Estimates for ideal, clean interfaces

tetragonal Ti5Te4 (110)/cubic LaN (100) by ML-r2SCAN+rVV10 (remark: this method failed a lab check: work of separation) => work of interfacial separation 1.02 J/m²
orthorhombic Sr2SnS4 (100)/rhombohedral GeSb2Te4 (0001) by ML-r2SCAN+rVV10 => work of interfacial separation 0.27 J/m²
fcc Cu (110)/tetragonal Bi2O2Se (112) by ML-r2SCAN+rVV10 (remark: this method failed a lab check: work of separation) => work of interfacial separation 1.32 J/m²
tetragonal Sr2ZnN2 (001)/hexagonal ZnO (10-10) by ML-r2SCAN+rVV10 => work of interfacial separation 1.28 J/m²
orthorhombic IrGe (001)/tetragonal Pd4Se (100) by ML-r2SCAN+rVV10 => work of interfacial separation 3.43 J/m²
I4/mmm HfH2(101) on P-6m2 ZrTe(10-10) by ML-r2SCAN+rVV10 => work of interfacial separation 0.98 J/m²
Pm-3m SrMg(111) on Pnma Sr3GeO(010) by ML-r2SCAN+rVV10 (remark: this method failed a lab check: work of separation) => work of interfacial separation 1.07 J/m²
tetragonal TiH2 (101)/orthorhombic BaPd (111) by ML-r2SCAN+rVV10 => work of interfacial separation 1.27 J/m²
Pm-3m CoAl(110) on R-3m Bi2Se3(0001) by ML-r2SCAN+rVV10 (remark: this method failed a lab check: work of separation) => work of interfacial separation 1.14 J/m²
L12 ThRh3 (111)/ε-GaSe (0001) by ML-r2SCAN+rVV10 (remark: this method failed a lab check: work of separation) => work of interfacial separation 1.12 J/m²
V(110) on Ca-ended CaZrO3(010) (orthorhombic perovskite structure) by ML-r2SCAN+rVV10 (remark: this method failed a lab check: a work of adhesion's change between two substrates) => work of separation (WoS) 1.61 J/m²
R-3m Bi3Se4(0001) on Pm-3m BaNbO3(111) by ML-r2SCAN+rVV10 => work of interfacial separation 2.02 J/m²
Pnma Ir2Si(010) on F-43m GaP(100) by ML-r2SCAN+rVV10 (remark: this method failed a lab check: work of separation) => work of interfacial separation 2.93 J/m²
cubic BaNbO3 (100)/rhombohedral LiRhO2 (10-14) by ML-r2SCAN+rVV10 (remark: this method failed a lab check: work of separation) => work of interfacial separation 2.71 J/m²
P4/mmm PdHg(110) on Cmcm Y3Ge4(001) by ML-r2SCAN+rVV10 => work of interfacial separation 1.9 J/m²
Pmn21 Cu2ZnSiS4(010) on P-3m1 ThCu2P2(10-11) by ML-r2SCAN+rVV10 => work of interfacial separation 0.7 J/m²
I41/a SrWO4(001) on R-3m LiCoO2(10-14) by ML-r2SCAN+rVV10 => work of interfacial separation 0.94 J/m²
AlB2-type ThNi2 (10-10)/orthorhombic Cu2SnTe3 (010) by ML-r2SCAN+rVV10 => work of interfacial separation 1.93 J/m²
P63/mmc Cd(0001) on F-43m BeS(111)B by ML-r2SCAN+rVV10 (remark: this method failed a lab check: work of separation) => work of interfacial separation 0.63 J/m²
α-W (111)/cubic CdSe (111)A by ML-r2SCAN+rVV10 (remark: this method failed a lab check: work of separation) => work of interfacial separation 2.26 J/m²
TiN(001) on NaCl(110) (rock salt structure) by ML-r2SCAN+rVV10 (remark: this method failed a lab check: a work of adhesion's change between two substrates) => work of separation (WoS) 0.43 J/m²
face-centered cubic Rh (111)/orthorhombic Sc2S3 (001) by ML-r2SCAN+rVV10 (remark: this method failed a lab check: work of separation) => work of interfacial separation 1.8 J/m²
trigonal Sc2C (10-10)/orthorhombic Ba2ZnBi2 (110) by ML-r2SCAN+rVV10 (remark: this method failed a lab check: work of separation) => work of interfacial separation 1.09 J/m²
hexagonal AlB2 (10-12)/tetragonal Ga2Te5 (121) by ML-r2SCAN+rVV10 (remark: this method failed a lab check: work of separation) => work of interfacial separation 1.06 J/m²
cubic VH2 (110)/chalcopyrite MgGeP2 (001) by ML-r2SCAN+rVV10 (remark: this method failed a lab check: work of separation) => work of interfacial separation 1.73 J/m²
Pm-3m TlBr(110) on Pnnm InS(010) by ML-r2SCAN+rVV10 => work of interfacial separation 0.47 J/m²
Ca (001)/VB (101) by ML-r2SCAN+rVV10 (remark: this method has passed no lab check, and failed one on pairs that react) => work of separation (WoS) 2.22 J/m²
Pm-3m TbZn(100) on P42/nmc ZrO2(100) by ML-r2SCAN+rVV10 (remark: this method failed a lab check: work of separation) => work of interfacial separation 2.2 J/m²
monoclinic NbAs2 (10-1)/cubic CdTe (110) by ML-r2SCAN+rVV10 (remark: this method failed a lab check: work of separation) => work of interfacial separation 0.47 J/m²
face-centered cubic Ni (111)/hexagonal Ti3Se4 (11-20) by ML-r2SCAN+rVV10 => work of interfacial separation 1.83 J/m²
hexagonal Nb3S4 (11-20)/cubic CdF2 (111) by ML-r2SCAN+rVV10 (remark: this method failed a lab check: work of separation) => work of interfacial separation 1.05 J/m²
C2/m TaSb2(10-1) on I4/mmm Li2CN2(101) by ML-r2SCAN+rVV10 (remark: this method failed a lab check: work of separation) => work of interfacial separation 0.38 J/m²